Surrogate-model predictions

| Formula | Functional | Remark | Work of separation [J/m²] |
|---|---|---|---|
| hexagonal Nb$_{2}$GaC(0001) on cubic MgAu(100) | estimated r2SCAN+rVV10 | - | 3.3 |
| rock-salt HoAs(100) on cubic InP(100) | estimated r2SCAN+rVV10 | this method failed a lab check: work of separation | 1.2 |
| AgMg(110) on a ScN(001) (rock salt structure) substrate | estimated r2SCAN+rVV10 | this method failed its lab check | 1 |
| R3m NiS(11-20) on P6/mmm ZrB2(11-20) | estimated r2SCAN+rVV10 | - | 2.8 |
| orthorhombic Ni$_{3}$B(001) on orthorhombic Rb$_{2}$Se$_{3}$(110) | estimated r2SCAN+rVV10 | this method failed a lab check: work of separation | 1.3 |
| R3m Sb2TeSe2(0001) on Fm-3m LiCl(100) | estimated r2SCAN+rVV10 | - | 0.3 |
| R-3c InF3(01-12) on P2/c Lu2WO6(100) | estimated r2SCAN+rVV10 | - | 1.7 |
| MAX-phase Zr$_{2}$InN(0001) on C40 NbGe$_{2}$(0001) | estimated r2SCAN+rVV10 | - | 4.2 |
| cubic BAs(111)A on trigonal SrZn$_{2}$P$_{2}$(0001) | estimated r2SCAN+rVV10 | - | 0.6 |
| monoclinic TaTe$_{2}$(20-1) on fcc Pd(111) | estimated r2SCAN+rVV10 | - | 1.7 |
| cubic C(100) on MoSi2-type OsAl$_{2}$(001) | estimated r2SCAN+rVV10 | - | 2.8 |
| tetragonal MoO$_{2}$(100) on tetragonal Pd$_{4}$S(100) | estimated r2SCAN+rVV10 | - | 1.5 |
| tetragonal NbP(103) on anti-Ruddlesden-Popper Ca$_{4}$P$_{2}$O(001) | estimated r2SCAN+rVV10 | this method failed a lab check: work of separation | 0.9 |
| Pbam Y4C5(010) on Pnma IrSi(010) | estimated r2SCAN+rVV10 | - | 3.3 |
| bcc Na(100) on orthorhombic Sr$_{2}$Nb$_{2}$O$_{7}$(010) | estimated r2SCAN+rVV10 | this method failed a lab check: work of separation | 0.7 |
| orthorhombic ScSi(010) on orthorhombic BaCl$_{2}$(001) | estimated r2SCAN+rVV10 | this method failed a lab check: work of separation | 0.7 |